Machine-learning estimates for known or invented materials

With ML-r2SCAN meta-GGA, we obtain for RuO2 deposited on CdSe(10-10) a specific interface energy γ_i of 0.34 J/m2. With ML-r2SCAN meta-GGA, we obtain for Ti5Ge3 on 3C-SiC(001) a specific interface energy γ_i of 1.95 J/m2. With ML-r2SCAN meta-GGA, we obtain for ZrAg deposited on InP(001) a specific interface energy γ_i of -1.11 J/m2. With ML-r2SCAN meta-GGA, we obtain for Er deposited on ZnO(0001) a specific interface energy γ_i of -7.10 J/m2. Calculations on WNi4 deposited on InAs(001) with ML-r2SCAN meta-GGA yield a specific interface energy γ_i of 0.79 J/m2. With ML-r2SCAN meta-GGA, we obtain for VN deposited on InAlP2(001) a specific interface energy γ_i of 0.74 J/m2. Calculations on NiSb deposited on GaN(10-10) with ML-r2SCAN meta-GGA yield a specific interface energy γ_i of 1.71 J/m2. Calculations on AuZn deposited on ZnS(110) with ML-r2SCAN meta-GGA yield a specific interface energy γ_i of 0.84 J/m2. With ML-r2SCAN meta-GGA, we obtain for TiSe deposited on Cd2SeTe(001) a specific interface energy γ_i of 0.34 J/m2. Calculations on PdIn deposited on AlN(0001) with ML-r2SCAN meta-GGA yield a specific interface energy γ_i of 2.08 J/m2. With ML-r2SCAN meta-GGA, we obtain for Nb3Rh deposited on InGaP2(110) a specific interface energy γ_i of 0.21 J/m2. With ML-r2SCAN meta-GGA, we obtain for La2Ni3 deposited on Si(111) a specific interface energy γ_i of -1.38 J/m2. Calculations on Ru on BAs(001) with ML-r2SCAN meta-GGA yield a specific interface energy γ_i of 1.43 J/m2. With ML-r2SCAN meta-GGA, we obtain for Ti3Ir deposited on AlGaN2(000-1) a specific interface energy γ_i of -0.99 J/m2. With ML-r2SCAN meta-GGA, we obtain for Ti2Cu3 deposited on Ga2AsP(110) a specific interface energy γ_i of -0.18 J/m2. With ML-r2SCAN meta-GGA, we obtain for YTe deposited on ZnO(0001) a specific interface energy γ_i of -2.86 J/m2. With ML-r2SCAN meta-GGA, we obtain for Pt2Ge on Cd2SeTe(001) a specific interface energy γ_i of 0.70 J/m2. With ML-r2SCAN meta-GGA, we obtain for Zr3Au deposited on AlGaN2(000-1) a specific interface energy γ_i of -0.61 J/m2. With ML-r2SCAN meta-GGA, we obtain for Os deposited on 4H-SiC(0001) a specific interface energy γ_i of 1.93 J/m2. With ML-r2SCAN meta-GGA, we obtain for VSi2 deposited on GaN(10-10) a specific interface energy γ_i of 2.00 J/m2. Calculations on OsB2 deposited on Si(110) with ML-r2SCAN meta-GGA yield a specific interface energy γ_i of 1.11 J/m2. With ML-r2SCAN meta-GGA, we obtain for VIr deposited on β-Ga2O3(100) a specific interface energy γ_i of 0.99 J/m2. Calculations on HfNi2Ga deposited on 3C-SiC(001) with ML-r2SCAN meta-GGA yield a specific interface energy γ_i of 1.34 J/m2. With ML-r2SCAN meta-GGA, we obtain for GdB2 deposited on CdTe(001) a specific interface energy γ_i of 0.13 J/m2.